| compound | symmetry | system | method | mode-heat-capacity-weighted average anharmonic linewidth as a percentage of frequency |
|---|---|---|---|---|
| Ni2LaRuO6 | P21/c | at 300 K | ML-r²SCAN | 2.6 |
| monoclinic ordered AgInTe1.5S0.5 | P21/m | at 300 K | ML-r2SCAN+rVV10 | 6.0 |
| tetragonal silver gallium ditelluride | P-4m2 | at 300 K | ML-r2SCAN+rVV10 | 3.8 |
| Cu3NpS4 | P-43m | at 300 K | ML-r²SCAN | 3.2 |